ML-r2SCAN meta-GGA predicts that the (010) face of ZnCd<sub>2</sub>Se<sub>3</sub> [Imm2, No. 44] has an ionization energy of 6.00 eV. ML-r2SCAN+rVV10 gives the (100) surface of TlHgSe [C2/m] an ionization energy of 4.28 eV. ML-r2SCAN meta-GGA predicts that the (101) face of Zr<sub>24</sub>SbO<sub>47</sub> [P1, No. 1] has an ionization energy of 4.36 eV. ML-r2SCAN meta-GGA predicts that the (20-1) surface of NiSnSiO5 [P21/m] has an ionization energy of 6.85 eV. ML-r2SCAN meta-GGA gives the (100) face of SiOI<sub>2</sub> [Pna2<sub>1</sub>, No. 33] an ionization energy of 6.50 eV. ML-r2SCAN meta-GGA gives the (0001) surface of MgSnSe2 [R-3m] an ionization energy of 4.20 eV. ML-r2SCAN meta-GGA gives the (110) face of BaMg<sub>3</sub>Sc<sub>2</sub>MnPb<sub>9</sub>S<sub>17</sub> [Pbam, No. 55] an ionization energy of 4.62 eV. ML-r2SCAN meta-GGA gives the (12-32) face of Rb<sub>2</sub>Zn<sub>5</sub>Si<sub>2</sub>P<sub>2</sub>Pb<sub>2</sub>O<sub>18</sub> [R3m, No. 160] an ionization energy of 5.44 eV.